# Values estimated by a neural network for possibly hypothetical materials

1. Ba2NiN2 in I4/mmm, (103) surface: ML-r2SCAN+rVV10 ionization potential (IP) 2.7 eV